Formula  Space group  Functional  Bulk modulus K [GPa]
Zr6GaBa intermetallic  No. 51  ML-DFT (r2SCAN)  62
SrCuAs2AuSe5  P21/c  ML-r²SCAN+rVV10  32